A fitted model's guesses for known or invented materials (not calculations):

## CaGe₄Se₅ (R3m, no. 160)
ML-r²SCAN+rVV10 results
energy of formation: -0.57 eV per atom

## Nb₃As (P4₂/n, no. 86)
ML-r²SCAN+rVV10 results
energy of formation: -0.53 eV per atom

## LaV12Th6 (R-3m)
ML-r²SCAN results
energy of formation: 0.14 eV per atom

## AlTi₂Se₄ (C2/m, no. 12)
ML-r²SCAN results
energy of formation: -1.18 eV per atom

## NiScGaS₄ (Pnma, no. 62)
ML-r²SCAN+rVV10 results
energy of formation: -1.19 eV per atom

## BiCoF6 (P-1)
ML-r²SCAN+U results
energy of formation: -2.32 eV per atom

## Ga(ClO₃)₃ (P6₃, no. 173)
ML-r²SCAN+rVV10 results
energy of formation: -0.35 eV per atom

## Zn₁₆Si₁₅Sb₃₂Po (P4̄, no. 81)
ML-HSEsol results
energy of formation: -0.01 eV per atom

## Pd₅Ru (C2/m, no. 12)
ML-r²SCAN results
energy of formation: 0.07 eV per atom

## HfZr2C3 (Immm)
ML-r²SCAN results
energy of formation: -1.03 eV per atom

## Zn₂Ge₃CN₄ (C2, no. 5)
ML-HSE results
energy of formation: -0.10 eV per atom

## Pt₇In (Fm3̄m, no. 225)
ML-r²SCAN+rVV10 results
energy of formation: -0.21 eV per atom

## K₃PbZr₆Cl₁₅ (C2/c, no. 15)
ML-r²SCAN+rVV10 results
energy of formation: -2.00 eV per atom

## Ba₄Ga₂HfTeO₁₂ (C2/m, no. 12)
ML-r²SCAN0 results
energy of formation: -2.69 eV per atom

## Hf₃Te₄ (P6₃/m, no. 176)
ML-r²SCAN results
energy of formation: -0.86 eV per atom

## Ba5Mg (Cmmm)
ML-r²SCAN results
energy of formation: 0.03 eV per atom

## Ti₄Nb₂Te₂As₃S (P6̄m2, no. 187)
ML-r²SCAN results
energy of formation: -0.97 eV per atom

## Ce2AsO2 (I4/mmm)
ML-r²SCAN results
energy of formation: -2.99 eV per atom

## TiBe₅₃ (F4̄3m, no. 216)
ML-HSE results
energy of formation: -0.09 eV per atom

## Rb5NiBi2 (P1)
ML-r²SCAN+rVV10 results
energy of formation: -0.29 eV per atom

## Sc₄Ru₃Rh (I4/mmm, no. 139)
ML-r²SCAN results
energy of formation: -0.71 eV per atom

## indium(III) fluoride (Cmcm, no. 63)
ML-r²SCAN results
energy of formation: -2.78 eV per atom

## Li₃Al₈Ag₂Pd₃ (Cm, no. 8)
ML-r²SCAN results
energy of formation: -0.45 eV per atom

## CaZr2F10 (C2/c)
ML-PBE0 results
energy of formation: -3.87 eV per atom